Surrogate-model predictions

Crystal; System; Functional; Defect-pair binding energy for Mn_Hf(-3) + v_O(0) → Mn_Hf–v_O(-3) [eV]
baddeleyite-type HfO2; Mn on Hf's site next to a vacancy of O; estimated HSE06; 0.82